Compound  Symmetry  Theory  Remark  Result
KYS2(10-14)/BaS(100) heterostructure  -  ML-r²SCAN+rVV10 with HSE06 band edges  -  valence band step from BaS to KYS2 0.03 eV
BaAg2Ga2  I4/mmm  ML-r2SCAN meta-GGA  -  predicted band gap 0.00 eV
SnIr2Al3  P6/mmm  ML-r²SCAN+rVV10  -  shear modulus 72 GPa
La2SiO5(010) grown on KMgF3(110)  -  ML-r²SCAN+rVV10  this method failed a lab check  work of separation W_sep 1.11 J m-2